Rough figures, taken from calculations and perturbed at random.

Our approximate r²SCAN+rVV10 with HSE06 band edges estimate of the valence offset (film less substrate) for 4H SiC(0001)A grown on rhombohedral RbSmO$_2$(0001) (remark: 4f levels left out) is -2.2 eV.
Question: For a film of crystalline V$_3$Ti on a-ZrO$_2$ (remark: a learned potential made the glass), what is the unrelaxed work of separation in approximate r²SCAN? Answer: 4.6 J/m².
We report the approximate r²SCAN partition energy (inside Ge less inside Si0.25Ge0.75) for H in an interfacial interstitial site of the Ge-on-Si$_{0.25}$Ge$_{0.75}$(001) heterostructure (incorporated dose: 1.59x10^14 at/cm2) (remark: the alloy is an ordered stand-in) as 0.09 eV.
Next is a 3C-Ag(110) contact on rhombohedral BiFeO$_3$(11-20) (remark: this method failed a lab check: a barrier's change between two metals on one substrate), where approximate r²SCAN+rVV10 with HSE06 band edges puts the electron barrier at about 1.44 eV.
Within the approximate HSE approximation, the top of the highest hop in which the guest moves for V$_{As}$-mediated P$_{As}$ diffusion in zinc-blende boron arsenide (q=-1, unpaired electrons: 2) (remark: In r2SCAN the search met a form with two or more host atoms on other elements' sites, 4.1 eV under the path's top) takes the value 6.4 eV.
The approximate r²SCAN data give the free energy of segregation to grain boundaries for Ru with Ga in solid solution (800 K) as about -0.8 eV.
What does approximate r²SCAN give for the binding energy (positive if they attract) (Al_Zr(-1) + C_O(-2) → Al_Zr–C_O(-3)) of the C$_{O}$–Al$_{Zr}$ pair in monoclinic zirconium dioxide? -0.3 eV.
For a system consisting of W$_{i}$ migration in zircon-type ZrSiO$_4$ (q=+2, unpaired electrons: 2) (remark: If the spin changes on the way, to 0 unpaired electrons, the barrier in r2SCAN could be as low as 0.99 eV; If the spin changes on the way, to 0 unpaired electrons, the barrier in HSE06 could be as low as 1.05 eV), the approximate r²SCAN upper bound on the migration barrier (in all three dimensions) is 3.65 eV.
The segregation energy (from the interior of In0.5Ga0.5P) that approximate HSE assigns to B in place of Ga or In at the interface of In0.5Ga0.5P on GaAs(001) (1.56×10¹⁴ per cm²) is -0.14 eV.
Result for largely disordered CrTl on amorphous Al2O3 with 7 O/nm² between them (remark: a learned potential made the glass), approximate r²SCAN level, unrelaxed work of separation: 2.08 J/m².
In this work, the metastable transition level above valence band (+1/0) for N on O's site next to Ti on Zr's site in monoclinic ZrO2 (P21/c) at the approximate r²SCAN level is about 1.3 eV.
Note on the O$_{i}$–O$_{N}$ pair in beta-silicon nitride (remark: the host may rearrange around O_N(0)): binding energy (positive if they attract) (between neutral defects) with approximate HSE is about 4.37 eV.
[approximate HSE] The binding energy (positive if they attract) (between neutral defects) for O on P's site next to P on In's site in zinc-blende InP (F-43m) is about 2.2 eV.
